Task: estimate the ML-r2SCAN meta-GGA result for the a-SiO2–Ir3Ni interface (remark: a learned potential made the glass; this method failed a lab check).
Answer: effective work function 4.79 eV

Q: What does ML-r2SCAN meta-GGA give for the a-HfSiO4–BaPt interface, with 4.5 interfacial O atoms per nm² (remark: a learned potential made the glass; this method failed a lab check)?
A: The effective work function is 3.93 eV.

Task: estimate the ML-r2SCAN meta-GGA result for the a-HfSiO4–crystalline Ir interface (remark: a learned potential made the glass; this method failed a lab check).
Answer: effective work function 5.41 eV

Task: estimate the ML-r2SCAN meta-GGA result for the a-HfO2–Pt3Hf interface, with 2 interfacial O atoms per nm² (remark: a learned potential made the glass; this method failed a lab check).
Answer: effective work function 4.77 eV

Q: What does ML-r2SCAN meta-GGA give for the a-Al2O3–AuCo interface, with 2 interfacial O atoms per nm² (remark: a learned potential made the glass; this method failed a lab check)?
A: The effective work function is 5.34 eV.

Task: estimate the ML-r2SCAN meta-GGA result for CuIr on amorphous HfO2 (remark: a learned potential made the glass; this method failed a lab check).
Answer: effective work function 4.37 eV

Q: What does ML-r2SCAN meta-GGA give for the a-HfO2–crystalline PtZrN2 interface (remark: a learned potential made the glass; this method failed a lab check)?
A: The effective work function is 4.26 eV.

Q: What does ML-r2SCAN meta-GGA give for Pt3Pb on amorphous Al2O3 with 4.5 O/nm² between them (remark: a learned potential made the glass; this method failed a lab check)?
A: The effective work function is 5.67 eV.

Task: estimate the ML-r2SCAN meta-GGA result for the a-HfO2–Ta3In interface (remark: a learned potential made the glass; this method failed a lab check).
Answer: effective work function 3.85 eV

Q: What does ML-r2SCAN meta-GGA give for crystalline Zr3MoN4 on amorphous HfO2 (remark: a learned potential made the glass; this method failed a lab check)?
A: The effective work function is 3.48 eV.

Q: What does ML-r2SCAN meta-GGA give for the a-HfSiO4–LuPt interface (remark: a learned potential made the glass; this method failed a lab check)?
A: The effective work function is 3.91 eV.

Task: estimate the ML-r2SCAN meta-GGA result for the a-SiO2–IrZn interface (remark: a learned potential made the glass; this method failed a lab check).
Answer: effective work function 3.99 eV

Q: What does ML-r2SCAN meta-GGA give for Ni3Zr on amorphous HfO2 (remark: a learned potential made the glass; this method failed a lab check)?
A: The effective work function is 3.91 eV.

Q: What does ML-r2SCAN meta-GGA give for the a-ZrO2–Ru3W interface (remark: a learned potential made the glass; this method failed a lab check)?
A: The effective work function is 4.36 eV.

Task: estimate the ML-r2SCAN meta-GGA result for the a-ZrO2–Tl3Ni interface (remark: a learned potential made the glass; this method failed a lab check).
Answer: effective work function 3.91 eV

Task: estimate the ML-r2SCAN meta-GGA result for the a-Al2O3–largely disordered SrZr interface, with 7 interfacial O atoms per nm² (remark: a learned potential made the glass; this method failed a lab check).
Answer: effective work function 3.05 eV

Task: estimate the ML-r2SCAN meta-GGA result for the a-Al2O3–crystalline Ir3Sc interface, with 2 interfacial O atoms per nm² (remark: a learned potential made the glass; this method failed a lab check).
Answer: effective work function 4.63 eV

Task: estimate the ML-r2SCAN meta-GGA result for the a-Al2O3–Ca3Cr interface (remark: a learned potential made the glass; this method failed a lab check).
Answer: effective work function 3.32 eV

Task: estimate the ML-r2SCAN meta-GGA result for the a-Al2O3–largely disordered Zr3Ba interface (remark: a learned potential made the glass; this method failed a lab check).
Answer: effective work function 3.19 eV

Task: estimate the ML-r2SCAN meta-GGA result for the a-Al2O3–crystalline Nb3WC4 interface, with 2 interfacial O atoms per nm² (remark: a learned potential made the glass; this method failed a lab check).
Answer: effective work function 5.12 eV

Q: What does ML-r2SCAN meta-GGA give for crystalline AuNb on amorphous HfO2 with 2 O/nm² between them (remark: a learned potential made the glass; this method failed a lab check)?
A: The effective work function is 4.20 eV.

Task: estimate the ML-r2SCAN meta-GGA result for AgPt on amorphous HfSiO4 (remark: a learned potential made the glass; this method failed a lab check).
Answer: effective work function 4.49 eV

Q: What does ML-r2SCAN meta-GGA give for the a-HfO2–crystalline Nb3Ta interface, with 4.5 interfacial O atoms per nm² (remark: a learned potential made the glass; this method failed a lab check)?
A: The effective work function is 3.89 eV.

Q: What does ML-r2SCAN meta-GGA give for the a-ZrO2–NiSc interface, with 2 interfacial O atoms per nm² (remark: a learned potential made the glass; this method failed a lab check)?
A: The effective work function is 3.56 eV.